{"formula": "PdTe on ZnO(10-10)", "xc": "ML-r²SCAN", "specific interface energy γi [J/m²]": 1.09}
{"formula": "TaB/GaSb(100) interface", "xc": "ML-r²SCAN", "specific interface energy γi [J/m²]": 1.98}
{"formula": "LaSi₂/BP(110) interface", "xc": "ML-r²SCAN", "specific interface energy γi [J/m²]": 0.88}
{"formula": "Hf₂Au/Ge(100) interface", "xc": "ML-r²SCAN", "specific interface energy γi [J/m²]": 0.35}
{"formula": "Pd₃B/GaN(0001) interface", "xc": "ML-r²SCAN", "specific interface energy γi [J/m²]": 1.30}
{"formula": "Mg/AlSb(001) interface", "xc": "ML-r²SCAN", "specific interface energy γi [J/m²]": 0.19}
{"formula": "Ru₂Si/4H-SiC(0001̄) interface", "xc": "ML-r²SCAN", "specific interface energy γi [J/m²]": 1.46}
{"formula": "Yb/InGaAs₂(110) interface", "xc": "ML-r²SCAN", "specific interface energy γi [J/m²]": -2.95}
{"formula": "Ta2B on F-terminated diamond(110)", "xc": "ML-r²SCAN", "specific interface energy γi [J/m²]": -2.17}
{"formula": "FeAs on AlN(0001)", "xc": "ML-r²SCAN", "specific interface energy γi [J/m²]": 2.25}
{"formula": "LaZn/AlP(001) interface", "xc": "ML-r²SCAN", "specific interface energy γi [J/m²]": -0.96}
{"formula": "YSn3 on GaP(001)", "xc": "ML-r²SCAN", "specific interface energy γi [J/m²]": 0.17}
{"formula": "ScPd₃/AlSb(110) interface", "xc": "ML-r²SCAN", "specific interface energy γi [J/m²]": 0.10}
{"formula": "TiAl₃/AlGaSb₂(110) interface", "xc": "ML-r²SCAN", "specific interface energy γi [J/m²]": 1.18}
{"formula": "VB on AlGaN2(10-10)", "xc": "ML-r²SCAN", "specific interface energy γi [J/m²]": 2.77}
{"formula": "V₃Pt/Ga₂AsP(001) interface", "xc": "ML-r²SCAN", "specific interface energy γi [J/m²]": 0.82}
{"formula": "V₃Ir/InGaP₂(001) interface", "xc": "ML-r²SCAN", "specific interface energy γi [J/m²]": 0.70}
{"formula": "Hf3Si2 on Ge(001)", "xc": "ML-r²SCAN", "specific interface energy γi [J/m²]": 0.77}
{"formula": "Ir₂P/GaN(0001) interface", "xc": "ML-r²SCAN", "specific interface energy γi [J/m²]": 1.39}
{"formula": "Sm/AlN(101̄0) interface", "xc": "ML-r²SCAN", "specific interface energy γi [J/m²]": 0.68}
{"formula": "RuGa on InGaP2(001)", "xc": "ML-r²SCAN", "specific interface energy γi [J/m²]": 0.51}
{"formula": "Gd₃Si₅/diamond(111) interface", "xc": "ML-r²SCAN", "specific interface energy γi [J/m²]": 2.94}
{"formula": "NbO/InAs(100) interface", "xc": "ML-r²SCAN", "specific interface energy γi [J/m²]": -0.25}
{"formula": "ZrOs2 on Ge(110)", "xc": "ML-r²SCAN", "specific interface energy γi [J/m²]": 0.53}